# Properties predicted by machine learning for materials that may not exist (not simulated directly)

Compound, Space group, Method, Interband ε2 at 5 eV
Os3ReV12, Amm2, ML-r²SCAN, 13.4
Cu3Ga2Pd4, C2/m, ML-r²SCAN, 6.24
Sr2Ca2SnGe, Pmm2, ML-r²SCAN, 4.97
Pt3La2Se2, Cmcm, ML-r²SCAN, 8.5
B7CoLi2Ta2, Pbam, ML-r²SCAN, 8.08
FeSc3Si4SrZr6, C2/m, ML-r²SCAN, 8.10
VMn4Cu, F-43m, ML-r²SCAN, 8.6
Ni2MoGa, P4/mmm, ML-r²SCAN, 10.0